Output of a DFT surrogate for real and hypothetical materials.

Compound; Symmetry; Case; Method; Formation energy of a close antisite pair [eV]
RhPd₈Cu₂ intermetallic; C2/m; single Pd ↔ Rh site swap, charge: 0; ML-r2SCAN; -0.12
BaRu₂Mn₂ intermetallic; I4/mmm; single Ru ↔ Mn site swap, charge: 0; ML-r2SCAN; 0.64